These calculated values have been blurred a little, so none is exact

Compound & Space group & Case & Functional & Remark & Result \\
\hline
4H-SiC & P63mc & S_C-C_i complex & approximate HSE06 & S_C–C_i(+3) is lower with its parts further apart; the host may rearrange around S_C–C_i(+3); S_C–C_i(+2) is lower with its parts further apart & ε(+3/+2) − E_V 0.03 eV \\
β-Ga2O3 & - & complex of Ca on the Ga site and Zn substituting for Ga & approximate HSE06 & the host may rearrange around Ca_Ga–Zn_Ga(+1) & +1/0 level relative to the VBM 0.31 eV \\
monoclinic ZrO2 & - & interstitial hydrogen beside aluminum in place of one zirconium atom & approximate HSE06 & - & thermodynamic +1/0 level above the valence band 0.34 eV \\
monoclinic HfO2 & - & complex of substitutional Al on the Hf sublattice and Lu in place of one Hf atom & approximate HSE06 & the host may rearrange around Al_Hf–Lu_Hf(0) & transition level above valence band (0/-2) 1.28 eV \\
wurtzite GaN & - & P_N substitutional defect paired with the In_Ga substitutional defect at nearest-neighbour distance & approximate HSE06 & - & +2/+1 level, VBM-referenced 0.24 eV \\
periclase (MgO) & - & 1NN complex of the H interstitial with a vacancy left by a missing O atom & approximate HSE06 & the atom fills the vacancy & position of the +3/+1 level above the VBM 0.99 eV \\
cubic Sc2O3 & Ia-3 & N-on-O substitution directly beside F on the O sublattice & approximate HSE06 & - & transition level for +1/0 relative to the VBM 1.22 eV \\
diamond cubic Si & Fd-3m & nearest-neighbour configuration of an interstitial Mn atom and a single Au atom replacing Si & approximate HSE06 & Au_Si–Mn_i(+2) may not be converged; at or just beyond a band edge in HSE06 & location of ε(+2/+1) above the valence band edge -0.32 eV \\
HfZrO4 & Pc & Si substituting for Hf adjacent to Mg occupying one Hf site, an ordered alloy & approximate HSE06 & some electrons of Mg_Hf–Si_Hf(-4) may be the host's own; Mg_Hf–Si_Hf(-4) may not be converged & thermodynamic -2/-4 level above the valence band 5.85 eV \\
B4 ZnO & - & Cu_Zn substitution next to a F_O substitution & approximate HSE06 & - & transition level above valence band (+1/0) 2.44 eV \\
zinc-blende CdTe & - & P at a Te site next to a Te vacancy & approximate HSE06 & the host may rearrange around P_Te–v_Te(-1) & (+1/-1) level measured from the valence band maximum 1.5 eV \\
molybdenite (MoS2) & P63/mmc & Cl on S's site next to Cl on S's site & approximate HSE06 & Cl_S–Cl_S(+2) has its parts in two layers & transition level above valence band (+2/+1) 0.63 eV \\